Properties predicted by machine learning for known or invented materials

monoclinic Sr₃(IO₄)₂ (P2₁/c) by ML-r2SCAN => effective mass of a hole (m*h) 4.8 m_0
Sr2Ca3Yb3Pt8 (I4/mmm) by ML-r2SCAN => bulk modulus B 79 GPa
InP–Al₀.₃₇₅Ga₀.₆₂₅As₀.₈₇₅Sb₀.₁₂₅ heterointerface on a (001) InP substrate by ML-HSE06 with spin–orbit coupling (remark: this method failed a lab check) => conduction band lineup (Al₀.₃₇₅Ga₀.₆₂₅As₀.₈₇₅Sb₀.₁₂₅ measured from InP) 0.25 eV
cubic Si(110) with an orthorhombic SrHfO₃(001) overlayer, lattice match 3 by ML-r2SCAN+rVV10 (remark: this method failed a lab check) => work of separation W_sep 1.90 J m⁻²
orthorhombic HfNbB₂ (Cmcm) by ML-r2SCAN => bulk modulus B 231 GPa
hexagonal Dy₃GeYSe₇ (P6₃) by ML-r2SCAN => electron band mass 0.74 m_0
trigonal Ti₃CrCo₂ (P3̄m1) by ML-r2SCAN => plasma frequency 3.32 eV
NaC2N3 (P21/c), Ge on C's site by an ML model of the study of a defect (r2SCAN, against HSE06's band edges) (remark: further charges may be stable) => E_form (mid-gap Fermi level, growth conditions favoring the defect) 2.34 eV
cubic Y₄Sc₄Ti₂Ag₅ (F4̄3m) by ML-r2SCAN => plasma frequency 1.37 eV
ZrNi₃/SiGe(110) interface by ML-r2SCAN with HSE06 band edges (remark: this method failed a lab check) => barrier height ΦBn 0.58 eV
tetragonal MgHgSi₂As₄ (I4̄) by ML-r2SCAN+rVV10 => directionally averaged lattice thermal conductivity κl at 300 K for a monoisotopic composition (Peierls–Boltzmann equation, r2SCAN) 3.6 W/(m K)
monoclinic BRuO₄ (P2/c) by ML-r2SCAN (remark: without LO-TO splitting) => highest-frequency Γ mode without LO–TO splitting 1065 1/cm
monoclinic Nd₂CuTe₄ (P2₁) by ML-r2SCAN => bulk modulus B 50.7 GPa
amorphous As5S95 by ML-r2SCAN+rVV10 (remark: a learned potential made the glass) => density 2.13 g cm⁻³
tetragonal BaZnB₄C₄ (001) surface (P4/mbm) by ML-r2SCAN => surface energy 0.93 J m⁻²
tetragonal Lu₂O(HfO₃)₂ (121) surface (P4₂/m) by ML-r2SCAN+rVV10 => IP 6.40 eV
triclinic AgBiMnCl₆ (P1̄) by ML-HSE06 => predicted electronic band gap 3.83 eV
Bi(0001) on a Li-terminated LiAlO₂(101) (γ-LiAlO2 structure) substrate by ML-r2SCAN+rVV10 (remark: this method failed a lab check) => work of separation W_sep 0.25 J m⁻²
orthorhombic CsRbPdS₂ (001) surface (Imm2) by ML-r2SCAN+rVV10 => surface energy 0.43 J m⁻²
amorphous Hf43La31Al26 oxynitride with 34% N by ML-r2SCAN+rVV10 (remark: a learned potential made the glass) => density 7.14 g cm⁻³
ZrO2 (P21/c), Mn on Zr's site by ML-PBE0 (remark: further charges may be stable) => trap level Et − Ev (-/0) 2.04 eV
tetragonal Rb₃Hg₂Cl₇ (I4/mmm) by ML-r2SCAN+rVV10 => effective mass of a hole (m*h) 0.93 m_0
non-crystalline Si₀.₆W₀.₄O₂.₄ by ML-r2SCAN (remark: a learned potential made the glass) => DC dielectric constant 5.93
triclinic NiBr₂F₈ (P1̄) by ML-r2SCAN+rVV10 (remark: without LO-TO splitting) => highest-frequency Γ mode without LO–TO splitting 620 1/cm
tetragonal HfTa₄Mn₅ (P4/mmm) by ML-r2SCAN => bulk modulus B 236 GPa
Rh3VO6 (R3), neutral O vacancy, O-rich by ML-r2SCAN+U => formation energy 3.70 eV
non-crystalline Se₀.₃₉Ge₀.₃₈S₀.₁₈Sb₀.₀₅ by an ML model of a learned potential => density 4.23 g cm⁻³
Pt2GeSi (P21/m) by ML-r2SCAN => shear modulus μ 69 GPa
non-crystalline Sn₀.₇₅La₀.₁₅W₀.₁O₂.₀₂ by ML-r2SCAN with HSE06's shift (remark: a learned potential made the glass; this method failed a lab check) => predicted Tauc gap energy ET 3.23 eV
stack of two ZnAs₂O₄ monolayers by ML-r2SCAN+rVV10 (remark: this method failed a lab check) => ideal work of separation 0.353 J m⁻²
PbZr₀.₂₅Sn₀.₇₅O₃–K₀.₅Na₀.₅NbO₃ heterointerface on a (001) NaNbO₃ substrate by an ML model of a dielectric-dependent hybrid with spin–orbit coupling (remark: this method failed a lab check) => valence band lineup (PbZr₀.₂₅Sn₀.₇₅O₃ measured from K₀.₅Na₀.₅NbO₃) 0.75 eV
PdTe on AlP(001) by ML-r2SCAN => interfacial energy 0.68 J m⁻²